Estimates, from a fitted model

# ML-estimated Debye temperature [K]; ML-estimated linear thermal expansion coefficient [10⁻⁶/K]; ML-estimated highest phonon frequency [meV]; ML-estimated melting point [K]
Cd$_{2}$La$_{3}$B$_{2}$I$_{3}$ | 174 17 71.8 1274
MnNi1.23Cu0.77Sb (F-43m) | 242 15 26.9 1197
BaNaGdTe3 | 169 19 20.3 1458
MgAsPd | 248 17 33.3 1238
Ir$_{2}$In$_{4}$Tb$_{5}$ | 227 12 23.7 1565
Ni$_{2}$LaAsGe | 326 14 31.1 1577
DyLaNi7 | 315 12 34.3 1509
Ti$_{3}$Al$_{0.09}$Si$_{0.91}$ | 461 10 46.3 1949
lanthanum digermanide | 245 15 27.9 1536
NiBa$_{2}$Ge$_{2}$O$_{7}$ | 362 11 107 1882
GdBS3 (Pna21) | 308 11 100 1418
Y2Te3 (I-43d) | 213 12 22.0 1826
Ir$_{7}$Yb$_{4}$As$_{6}$ (Im-3m) | 241 11 34.8 1926
HgZnAsF | 187 18 39.2 863
Ca$_{0.33}$Sr$_{0.67}$Cu$_{3}$Gd | 209 18 26.9 968
Pt$_{5}$Sn$_{2}$Cu$_{5}$ | 260 12 29.9 1300
NaTi$_{2.4}$Cu$_{3}$Ru$_{1.6}$O$_{12}$ | 555 10 94.9 1485
Au$_{2}$CaSb$_{2}$ | 163 17 21.8 1107
MnRb$_{3}$F$_{5}$ | 268 25 48.5 1025
Co$_{3}$Ca$_{4}$C$_{5}$ | 400 11 144 1537
InFe$_{2}$La$_{2}$ | 217 13 27.4 1177
CuS$_{3}$Sr$_{2}$ | 300 15 40.7 1500
SrMg2P2 | 424 12 39.4 1838
Ni$_{2}$CoB$_{2}$C | 556 10 123 1423
As$_{2}$Pt$_{3}$B | 218 11 73.4 1150
PtPd$_{2}$Rh | 296 11 27.0 1757
CsBiCl4 | 131 33 33.9 716
DyPt2CS2 | 267 10 121 1510
Ca$_{0.3}$Sr$_{0.7}$Pd$_{3}$P | 232 14 41.2 1462
Ni$_{0.85}$Ge$_{0.15}$ | 422 13 36.3 1400
Al$_{14}$Y$_{13}$ | 338 14 37.7 1532
NiNbSb | 298 10 30.7 1601